α-elemental chromium, zirconium dissolved at low concentration by ML-r²SCAN -> E_sol relative to the pure solute element 1.79 eV
amorphous Ga0.14Te0.63S0.23 by ML-r2SCAN+rVV10 (remark: a learned potential made the glass) -> energy of formation -0.14 eV/atom
RhPtZnGa [Pmmm] by ML-r²SCAN -> plasma frequency ω_p 5.26 eV
U3Fe6Co3Si6B2(10-10) [P321] by ML-BEEF-vdW, on RPBE's structures -> ΔE_CH3* (BEEF-vdW) 0.19 eV
Ag3PO4 [P-43n], neutral Ag vacancy, Ag-rich by ML-r²SCAN -> energy of formation 0.56 eV
Li4Y3ScTe8 [R-3m] by ML-HSE -> electronic part of the relative permittivity (ε_el) 7.52
double-layer (IO)2SeO4 by ML-r2SCAN+rVV10 (remark: this method failed a lab check) -> separation energy per unit area 0.385 J/m^2
NaLi3Ag4Mo4O16 [P21], osmium atom occupying a sodium lattice site (OsNa) by ML-HSE (remark: further charges may be stable) -> (0/+1) thermodynamic transition level above the valence band edge 2.56 eV
Cu2InAlS4 [I-42m], titanium atom occupying an indium lattice site (TiIn) by ML-r2SCAN with HSE06 band edges (remark: further charges may be stable) -> (-1/0) thermodynamic transition level above the valence band edge 1.78 eV
CaIrTeO6 [P-31c] by ML-r²SCAN -> m_h* 4.2 m_e
trigonal SrZn2As2(10-11)/monoclinic Ga2O3(100) junction by ML-r2SCAN+rVV10 with HSE06 band edges -> valence band step from the substrate to the film 3.98 eV
amorphous Si0.91Sc0.07Y0.02O1.96 by ML-r²SCAN (remark: a learned potential made the glass) -> ΔE_f -2.97 eV/atom
cubic RbBr(100)/cubic GeTe(100) junction by ML-r2SCAN+rVV10 with HSE06 band edges -> valence band step from the substrate to the film -2.72 eV
a-SiO2/(Dy,Bi)O_x/a-HfO2 (Dy:Bi = 75:25 in the interlayer) by ML-r²SCAN (remark: a learned potential made the glass; this method failed a lab check; the HfO2 is largely crystalline) -> shift in threshold voltage -0.522 V
Al5Sb3O3 [Pmm2] by ML-r²SCAN -> m_h* 0.42 m_e
Si12Sb3PSe8 [R-3m] by ML-r²SCAN -> predicted electronic band gap 0.34 eV